Estimated by a model fitted to DFT

Calculations on Fm-3m Au (111) with a P-6m2 MoC (10-10) overlayer with surrogate r2SCAN+rVV10 yield a work of separation of 2.5 J/m².